Estimates, from a fitted model

ML-estimated elastic constant C11 [intermetallic Y0.75Yb0.25Nb2 (Fd-3m, cubic)] = 110 GPa
Assume the ML-estimated average volume per atom of K1.2Tl1.8PdCl5 is 29.4 Å³ per atom.
V2NaBaCsO7 (RT): ML-estimated volume per atom = 17.6 Å³
The room-temperature ML-estimated coefficient of thermal expansion of Na0.5K0.5H is 36 ×10⁻⁶ K⁻¹.
At room temperature, SrO0.9S0.1 has an ML-estimated refractive index n of 1.9.
The room-temperature ML-estimated highest phonon frequency for the molybdenum chloride MoCl4 is approximately 403 cm⁻¹.
Hi all, just a reminder that the ML-estimated thermal conductivity λ of GaSi2HO6 is 0.0268 W/(cm K).
In contrast, the nickel zinc bromide Ni0.8Zn0.2Br2 has an ML-estimated band gap of 2.68 electronvolts.
Under ambient conditions, NbBPt has an ML-estimated Debye temperature of 391 K.
Input parameters for the barium aluminum antimonide Ba3AlSb3: ML-estimated room-temperature thermal conductivity = 0.0081 W/(cm K)
So the ML-estimated band gap of Cu1.93Zn0.98Si0.2575Ge0.7725Se4 is 1.5 eV.
Hint: SrBiSn has an ML-estimated polycrystalline shear modulus of 19.8 GPa.